an ML model of a learned potential gives amorphous silicon yttrium oxynitride (Y/(Si+Y) = 0.05, N/(N+O) = 0.05) a dens. of 2.38 g/cm^3. an ML model of a learned potential predicts that a-Si$_{0.64}$Mg$_{0.36}$O$_{1.64}$ has a dens. of 2.45 g/cm^3. an ML model of a learned potential predicts that a-Mg$_{0.7}$Si$_{0.26}$Ta$_{0.04}$O$_{1.32}$ has a dens. of 3.20 g/cm^3. an ML model of a learned potential predicts that a-Ga$_{0.23}$As$_{0.33}$Te$_{0.44}$ has a dens. of 5.11 g/cm^3. an ML model of a learned potential gives amorphous Ge46Y39Ta15 oxide a dens. of 4.95 g/cm^3. an ML model of a learned potential gives a-Mg₀.₇₇Al₀.₁₇Si₀.₀₆Ox a dens. of 2.89 g/cm^3. an ML model of a learned potential gives amorphous Sb30Ga14S56 a dens. of 4.07 g/cm^3. an ML model of a learned potential predicts that a-La$_{0.46}$Ta$_{0.33}$Si$_{0.21}$O$_{1.93}$ has a dens. of 6.09 g/cm^3. an ML model of a learned potential predicts that amorphous Mg65Si25Ta10 oxide has a dens. of 3.64 g/cm^3. an ML model of a learned potential gives a-Mg$_{0.61}$Si$_{0.31}$Ta$_{0.08}$O$_{1.43}$ a dens. of 3.42 g/cm^3. an ML model of a learned potential gives a-Ta$_{0.53}$Si$_{0.33}$Al$_{0.14}$O$_{2.19}$ a dens. of 4.78 g/cm^3. an ML model of a learned potential gives amorphous As13Sb19Se50Te18 a dens. of 5.03 g/cm^3. an ML model of a learned potential predicts that a-Si$_{0.33}$Sc$_{0.27}$La$_{0.25}$Ta$_{0.15}$O$_{1.81}$ has a dens. of 4.82 g/cm^3. an ML model of a learned potential predicts that a-Ge$_{0.31}$Sb$_{0.18}$Te$_{0.42}$S$_{0.09}$ has a dens. of 5.41 g/cm^3. an ML model of a learned potential predicts that a-As–Se (40 at.% As and 60 at.% Se) has a dens. of 4.23 g/cm^3. an ML model of a learned potential predicts that amorphous Mo42Si34Y24 oxide has a dens. of 3.92 g/cm^3. an ML model of a learned potential predicts that a-Ge$_{0.77}$Sc$_{0.23}$O$_{1.89}$ has a dens. of 3.50 g/cm^3. an ML model of a learned potential gives amorphous Ga29As57Te14 a dens. of 4.90 g/cm^3. an ML model of a learned potential gives a-As$_{0.3}$Sb$_{0.23}$S$_{0.47}$ a dens. of 3.89 g/cm^3. an ML model of a learned potential predicts that a-Ge$_{0.31}$As$_{0.34}$Te$_{0.22}$Se$_{0.13}$ has a dens. of 4.91 g/cm^3. an ML model of a learned potential gives a-Ga$_{0.06}$Si$_{0.2}$Te$_{0.25}$Se$_{0.49}$ a dens. of 3.98 g/cm^3. an ML model of a learned potential gives amorphous Ge38As17S27Se18 a dens. of 3.99 g/cm^3. an ML model of a learned potential gives a-Si$_{0.73}$Ti$_{0.27}$O$_2$ a dens. of 2.48 g/cm^3. an ML model of a learned potential predicts that amorphous Ga8Sb5As87 has a dens. of 4.76 g/cm^3. an ML model of a learned potential predicts that amorphous silicon scandium oxynitride (Sc/(Si+Sc) = 0.33, N/(N+O) = 0.35) has a dens. of 3.00 g/cm^3. an ML model of a learned potential predicts that a-Ge$_{0.21}$Si$_{0.11}$Se$_{0.68}$ has a dens. of 3.58 g/cm^3. an ML model of a learned potential gives amorphous Si44Sr29Ta27 oxide a dens. of 4.56 g/cm^3. an ML model of a learned potential gives amorphous As23Te77 a dens. of 5.65 g/cm^3. an ML model of a learned potential predicts that a-Ge$_{0.07}$As$_{0.4}$Se$_{0.53}$ has a dens. of 4.20 g/cm^3. an ML model of a learned potential gives amorphous silicon titanium magnesium oxynitride (Ti/(Si+Ti+Mg) = 0.35, Mg/(Si+Ti+Mg) = 0.2, N/(N+O) = 0.07) a dens. of 3.05 g/cm^3. an ML model of a learned potential predicts that a-Si$_{0.04}$P$_{0.28}$Se$_{0.68}$ has a dens. of 3.74 g/cm^3. an ML model of a learned potential gives amorphous Al86Si14 oxide a dens. of 2.85 g/cm^3.